{"formula": "PtGe₂/GaAs(100) interface", "xc": "ML-DFT (r2SCAN)", "interfacial energy σ [J m-2]": 0.8}